These calculated values have been blurred a little, so none is exact.

What does approximate hybrid DFT (HSE06) give for the pairing energy ((Hf_{Al}–O_{i})^{-1} from Hf_{Al}^{+1} + O_{i}^{-2}, isolated defects minus complex) of Hf on Al's site next to interstitial O in α-Al2O3 (R-3c)? about 2.71 eV.
Approximate hybrid DFT (HSE06) pairing energy (EF at the VBM, isolated defects minus complex) for In on Ga's site next to Si on Ga's site in wurtzite GaN (P63mc): about 0.1 eV.
Question: For F on O's site next to Ge on Al's site in alpha-Al2O3 (R-3c) (remark: some electrons of F_O–Ge_Al(-4) may be the host's own; some electrons of Ge_Al(-3) may be the host's own), what is the pairing energy (EF at the CBM, isolated defects minus complex) in approximate hybrid DFT (HSE06)? Answer: about 2.65 eV.
For zirconium on the silicon site neighboring fluorine on the oxygen site in α-quartz SiO2 (P3221), the pairing energy (EF at midgap, isolated defects minus complex) at the approximate hybrid DFT (HSE06) level of theory is 0.89 eV.
For yttrium on the aluminum site neighboring gallium on the aluminum site in wurtzite AlN (P63mc), we find the approximate hybrid DFT (HSE06) pairing energy (EF at the VBM, isolated defects minus complex) to be about -0.09 eV.
Going by approximate DFT (r2SCAN), the pairing energy ((As_{Si}–Ga_{Si})^{-2} from As_{Si}^{-1} + Ga_{Si}^{-1}, isolated defects minus complex) for gallium on the silicon site neighboring arsenic on the silicon site in low quartz (SiO2) should be about -1.14 eV.
For Ge on C's site next to O on C's site in C (Fd-3m), approximate hybrid DFT (HSE06) gives the pairing energy ((Ge_{C}–O_{C})^{-1} from Ge_{C}^{0} + O_{C}^{-1}, isolated defects minus complex) as about 2.6 eV.
For N on P's site next to interstitial H in zinc-blende InP (F-43m), approximate hybrid DFT (HSE06) gives the pairing energy ((N_{P}–H_{i})^{+1} from N_{P}^{0} + H_{i}^{+1}, isolated defects minus complex) as 0.83 eV.
Property: pairing energy ((Mg_{In}–N_{O})^{+2} from Mg_{In}^{-1} + N_{O}^{+3}, isolated defects minus complex); system: nitrogen on the oxygen site neighboring magnesium on the indium site in bixbyite In2O3 (Ia-3); approximate DFT (r2SCAN) value: 2.3 eV.
